{"compound": "FeSnSe3", "space_group": "C2/m", "method": "ML-r2SCAN+rVV10", "elastic modulus c66 [GPa]": 18.9}
{"compound": "FeP2O5", "space_group": "Cmcm", "method": "ML-r2SCAN+U", "elastic modulus c66 [GPa]": 21.5}
{"compound": "Pd2InNi", "space_group": "P4/mmm", "method": "ML-r²SCAN", "elastic modulus c66 [GPa]": 76.7}
{"compound": "TiVSi", "space_group": "Pnma", "method": "ML-r²SCAN", "elastic modulus c66 [GPa]": 154.6}
{"compound": "Li6TlCo2B6Se23", "space_group": "C2/c", "method": "ML-r²SCAN", "elastic modulus c66 [GPa]": 14.7}
{"compound": "Zr6P2N", "space_group": "C2/m", "method": "ML-r²SCAN", "elastic modulus c66 [GPa]": 96.9}
{"compound": "Bi2GeO5", "space_group": "C2/c", "method": "ML-r²SCAN", "elastic modulus c66 [GPa]": 25.7}
{"compound": "MnGaO4", "space_group": "Cmmm", "method": "ML-r2SCAN+U", "elastic modulus c66 [GPa]": 36.6}
{"compound": "AgGe2TeSe2", "space_group": "Cmc21", "method": "ML-r²SCAN", "elastic modulus c66 [GPa]": 10.4}
{"compound": "SrSc6Os2", "space_group": "P4/mmm", "method": "ML-r²SCAN", "elastic modulus c66 [GPa]": 28.8}
{"compound": "Nb5Ga2Sb", "space_group": "I4/mcm", "method": "ML-r²SCAN", "elastic modulus c66 [GPa]": 103.3}
{"compound": "Ca2La2MgHf3O12", "space_group": "P1", "method": "ML-r²SCAN", "elastic modulus c66 [GPa]": 88.6}